Surrogate-model predictions

{"compound": "baddeleyite-type HfO₂", "system": "pair made of a substitutional tungsten impurity at the hafnium site and a lithium interstitial", "method": "ML-DFT-HSE06", "complex binding energy for W_Hf⁻¹ + Liᵢ⁻¹ → (W_Hf–Liᵢ)⁻² (isolated defects minus complex) [eV]": 1.1}
{"compound": "3C-SiC", "space_group": "F-43m", "system": "pair made of a substitutional beryllium impurity at the silicon site and a substitutional nitrogen impurity at the carbon site", "method": "ML-DFT-HSE06", "complex binding energy for Be_Si⁻² + N_C⁺¹ → (Be_Si–N_C)⁻¹ (isolated defects minus complex) [eV]": 1.79}
{"compound": "α-Al₂O₃", "space_group": "R-3c", "system": "pair made of a substitutional lithium impurity at the aluminum site and a substitutional phosphorus impurity at the oxygen site", "method": "ML-DFT-HSE06", "complex binding energy for Li_Al⁻² + P_O⁺³ → (Li_Al–P_O)⁺¹ (isolated defects minus complex) [eV]": 3.84}
{"compound": "wurtzite GaN", "space_group": "P63mc", "system": "F on N's site next to interstitial Li", "method": "ML-predicted DFT-HSE06", "complex binding energy for neutral defects (isolated defects minus complex) [eV]": 0.44}
{"compound": "wurtzite AlN", "space_group": "P6₃mc", "system": "pair made of a substitutional indium impurity at the aluminum site and a substitutional manganese impurity at the aluminum site", "method": "ML-predicted DFT-HSE06", "complex binding energy for neutral defects (isolated defects minus complex) [eV]": 0.07}